formula, symmetry, method, mean κ_lat at 300 K with no phonon–isotope scattering (r2SCAN phonon BTE) [W/m-K]
Cd₄Hg₂Te₆PBr₉, P1̄, ML-r2SCAN, 0.293
K₁₁S₄I₃O₉, Pm3̄m, ML-r2SCAN, 0.59